Rough figures, taken from calculations and perturbed at random.

For the highest transition state energy for dopant hopping of vacancy-mediated In diffusion on the Cu sublattice in Cu (Fm-3m, fcc), approximate DFT (r2SCAN) yields about 0.4 eV.
We report the approximate DFT (r2SCAN) highest transition state energy for dopant hopping for Y migration by the vacancy mechanism in AlN (P63mc, wurtzite, on Al's site, paired with a vacancy of Al, charge -3) as about 1.0 eV.
We report the approximate hybrid DFT (HSE06) highest transition state energy for dopant hopping for Zn migration by the vacancy mechanism in Al2O3 (R-3c, corundum, on Al's site, paired with a vacancy of Al, charge -4) (remark: The guest and the vacancy have formal charges of one sign, so they may repel, and be kept together only by the definition) as 1.94 eV.
As for vacancy-mediated Zr diffusion on the Al sublattice in Al2O3 (R-3c, corundum, doubly negative), the highest transition state energy for dopant hopping with approximate DFT (r2SCAN) comes out at about 2.21 eV.
The approximate DFT (r2SCAN) prediction for the highest transition state energy for dopant hopping of vacancy-mediated Al diffusion on the Zr sublattice in ZrN (Fm-3m, rock-salt) (remark: The lowest form has the vacancy as far from the guest as the definition allows, so they may repel, and be kept together only by the definition) is 2.27 eV.
Based on approximate DFT (r2SCAN), the highest transition state energy for dopant hopping for P migration by the vacancy mechanism in GaAs (F-43m, zinc-blende, on As's site, paired with a vacancy of As, charge -1) is estimated at about 2.73 eV.
The approximate DFT (r2SCAN) functional places the highest transition state energy for dopant hopping for vacancy-mediated Ga diffusion on the Ti sublattice in TiO2 (I41/amd, anatase, net charge -5) (remark: The guest and the vacancy have formal charges of one sign, so they may repel, and be kept together only by the definition) at about 1.98 eV.
Applied to vacancy-mediated Ga diffusion on the In sublattice in In2O3 (Ia-3, bixbyite, triply negative), approximate hybrid DFT (HSE06) gives the highest transition state energy for dopant hopping as about 1.53 eV.
In this work, the highest transition state energy for dopant hopping for vacancy-mediated Sn diffusion on the Ga sublattice in GaSb (F-43m, zinc-blende, doubly negative) at the approximate hybrid DFT (HSE06) level is about 1.81 eV.
The approximate DFT (r2SCAN) data give the highest transition state energy for dopant hopping for vacancy-mediated Zn diffusion on the Ta sublattice in TaC (Fm-3m, rock-salt) (remark: The lowest form has the vacancy as far from the guest as the definition allows, so they may repel, and be kept together only by the definition) as 0.86 eV.
